Estimates, from a fitted model

# ML-estimated highest phonon frequency [cm⁻¹]; ML-estimated enthalpy of formation [eV/atom]; ML-estimated room-temperature thermal conductivity [W/(m K)]; ML-estimated modulus of rigidity [GPa]
Li5O8SeV: 937, -2.11, 1.97, 34
Cl3NbTe: 380, -1.19, 1.03, 11
Na0.97Ag0.03GdH2S2O9: 1994, -2.04, 1.83, 24
FeGe3Rh: 286, -0.27, 5.5, 62
K0.5Rb0.5NaTiO3: 822, -2.67, 1.62, 31
CaMn0.47Ir0.53O3: 694, -2.24, 2.97, 70
KNOSi: 1107, -1.96, 4.79, 47
Al4As2Ba2O15Sr2: 965, -3.01, 1.78, 41
BrCl19Ir3Rb6Sn: 359, -1.44, 0.60, 7.4
ErPSe3: 424, -1.11, 1.72, 19
Ca2H3I: 1020, -0.95, 2.95, 26
Ge2Mn3Te6: 270, -0.34, 1.60, 15
CoRuS2: 415, -0.48, 9.5, 52
CuIn2S4: 347, -0.64, 1.97, 24
SrIr0.82Pt0.18O3: 685, -1.85, 2.21, 48